Estimated by a model fitted to DFT

{"formula": "sapphire (aluminium oxide)", "case": "complex of a carbon interstitial and a magnesium-for-aluminum substitution", "xc": "ML-DFT-HSE06", "remark": "shallow levels aren't counted", "transition level below conduction band (-2/-3) [eV]": 2.16}
{"formula": "3C-carborundum", "case": "complex of a germanium-for-carbon substitution and an aluminum-for-silicon substitution", "xc": "estimated DFT-HSE06", "remark": "shallow levels aren't counted", "transition level below conduction band (0/-1) [eV]": 0.93}
{"formula": "HfO2", "sg": "Pca21", "case": "In on Hf's site next to interstitial Na", "xc": "ML-predicted DFT-HSE06", "remark": "shallow levels aren't counted", "transition level below conduction band (0/-2) [eV]": 0.38}
{"formula": "magnesia", "case": "complex of a nitrogen-for-oxygen substitution and a calcium-for-magnesium substitution", "xc": "ML-predicted DFT-HSE06", "remark": "shallow levels aren't counted", "transition level below conduction band (+4/+3) [eV]": 6.48}
{"formula": "BN", "sg": "F-43m", "case": "Ge on B's site next to a vacancy of B", "xc": "surrogate DFT-HSE06", "remark": "shallow levels aren't counted", "transition level below conduction band (-1/-2) [eV]": 2.76}
{"formula": "elemental silicon", "case": "complex of a manganese interstitial and a chlorine interstitial", "xc": "surrogate DFT-HSE06", "remark": "shallow levels aren't counted", "transition level below conduction band (+2/+1) [eV]": 0.63}
{"formula": "gallium(III) phosphide", "case": "complex of interstitial phosphorus and a chromium interstitial", "xc": "ML-estimated DFT-HSE06", "remark": "shallow levels aren't counted", "transition level below conduction band (0/-1) [eV]": 0.4}
{"formula": "α-quartz silicon dioxide", "sg": "P3221", "case": "complex of a potassium interstitial and a lutetium-for-silicon substitution", "xc": "ML-DFT-HSE06", "remark": "shallow levels aren't counted", "transition level below conduction band (+1/0) [eV]": 6.56}
{"formula": "c-indium sesquioxide", "case": "complex of a vanadium interstitial and a molybdenum-for-indium substitution", "xc": "estimated DFT-HSE06", "remark": "shallow levels aren't counted", "transition level below conduction band (+5/+4) [eV]": 1.37}
{"formula": "m-zirconium oxide", "case": "complex of a sodium interstitial and a carbon-for-oxygen substitution", "xc": "ML-DFT-HSE06", "remark": "shallow levels aren't counted", "transition level below conduction band (+7/+5) [eV]": 2.92}
{"formula": "wurtzite beryllia", "sg": "P63mc", "case": "complex of a copper interstitial and an arsenic-for-beryllium substitution", "xc": "ML-predicted DFT-HSE06", "remark": "shallow levels aren't counted", "transition level below conduction band (+3/+2) [eV]": 7.58}